ZnPtPd₆ (P6₃/mcm) by ML-r2SCAN meta-GGA → interconnect figure of merit ρλ 10.0 ×10⁻¹⁶ Ω m²
Zn₂Au₈Mg (C2/m) by ML-r2SCAN meta-GGA → interconnect figure of merit ρλ 12.5 ×10⁻¹⁶ Ω m²
Pd₅Ag₃Mg₄La₃ (F4̄3m) by ML-r2SCAN meta-GGA → interconnect figure of merit ρλ 21.9 ×10⁻¹⁶ Ω m²
Sr₂B₆In₃ (P6̄2m) by ML-r2SCAN meta-GGA → interconnect figure of merit ρλ 27.5 ×10⁻¹⁶ Ω m²
TiPd4Ge2 (R-3m) by ML-r2SCAN meta-GGA → interconnect figure of merit ρλ 15.3 ×10⁻¹⁶ Ω m²
Pt₂RhP₆ (Pbca) by ML-r2SCAN meta-GGA → interconnect figure of merit ρλ 31.7 ×10⁻¹⁶ Ω m²
SrRh2H8 (Cmmm) by ML-r2SCAN meta-GGA → interconnect figure of merit ρλ 33.6 ×10⁻¹⁶ Ω m²
Au₇Bi₆Ta₂Ca₃ (P2₁) by ML-r2SCAN+rVV10 → interconnect figure of merit ρλ 49.7 ×10⁻¹⁶ Ω m²
ZnCu₁₄Rh (Amm2) by ML-r2SCAN meta-GGA → interconnect figure of merit ρλ 12.2 ×10⁻¹⁶ Ω m²
TiKTe₄ (Cm) by ML-r2SCAN+rVV10 → interconnect figure of merit ρλ 62.3 ×10⁻¹⁶ Ω m²
FRe₂AuN (P4/mmm) by ML-r2SCAN meta-GGA → interconnect figure of merit ρλ 12.6 ×10⁻¹⁶ Ω m²
AuZr₂Mg (P4mm) by ML-r2SCAN meta-GGA → interconnect figure of merit ρλ 18.3 ×10⁻¹⁶ Ω m²
PtPd₂La₂ (Cmmm) by ML-r2SCAN meta-GGA → interconnect figure of merit ρλ 17.7 ×10⁻¹⁶ Ω m²
TiPdF (P3̄m1) by ML-r2SCAN+rVV10 → interconnect figure of merit ρλ 18.3 ×10⁻¹⁶ Ω m²
Ti6Co5Rh (Immm) by ML-r2SCAN meta-GGA → interconnect figure of merit ρλ 13.2 ×10⁻¹⁶ Ω m²
Au₁₀Ag₆Ni₃Zn₅Al₅₄ (Cm) by ML-r2SCAN meta-GGA → interconnect figure of merit ρλ 17.7 ×10⁻¹⁶ Ω m²